Machine-learning estimates, not calculations

Compound & Method & Remark & Work of separation [J m⁻²] \\
\hline
hexagonal Hf(10-11)/cubic Ag(110) stack & ML-r2SCAN+rVV10 & - & 2.82 \\
Pt$_3$Sn(111)/RuO$_2$(101) stack & ML-r2SCAN+rVV10 & this method has passed no lab check, and failed one on pairs that react & 1.73 \\
tetragonal Zr$_2$Si(001)/hexagonal TiSe(10-10) stack & ML-r2SCAN+rVV10 & - & 2.81 \\
hexagonal Mo$_2$GaC(0001)/cubic LiZn(100) stack & ML-r2SCAN+rVV10 & - & 3.05 \\
Fm-3m ThN(100) on Pm-3m TbHg(110) & ML-r2SCAN+rVV10 & - & 2.07 \\
cubic SrPd$_2$(111)/tetragonal Sn(110) stack & ML-r2SCAN+rVV10 & - & 2.09 \\
I4/mmm BaO2(110) on Pnma SrY2O4(101) & ML-r2SCAN+rVV10 & - & 0.55 \\
tetragonal Ti$_3$Ge(101)/tetragonal FePt(100) stack & ML-r2SCAN+rVV10 & - & 4.77 \\
cubic Rh(110)/rhombohedral PtCoO$_2$(0001) stack & ML-r2SCAN+rVV10 & - & 5.35 \\
cubic NdMg$_2$(100)/tetragonal Cu$_2$HgSiTe$_4$(001) stack & ML-r2SCAN+rVV10 & this method failed a lab check: work of separation & 2.09 \\
cubic HoMg(100)/monoclinic Hf$_2$Te(001) stack & ML-r2SCAN+rVV10 & - & 1.78 \\
rhombohedral Cs$_2$O(0001)/cubic InAs(111)A stack & ML-r2SCAN+rVV10 & - & 0.38 \\